| Compound | Symmetry | Theory | Result |
|---|---|---|---|
| Ba6 Ga16 Pt7 | Fm-3m, #225 | ML-r2SCAN | absorption of a small sphere in water (400 to 700 nm) 15.6 μm²/μm³ |
| Al3 Ba2 Bi2 | C2/m, #12 | ML-r²SCAN+rVV10 | sunlight absorbed by an opaque piece 53.2 % |